Estimated by a model fitted to DFT

At the estimated hybrid DFT (HSE06) level, Fe on Si's site next to Ge on Si's site in HfSiO4 (I41/amd) (remark: shallow levels aren't counted) shows a (2+/+) CTL below the CBM of 6.71 eV.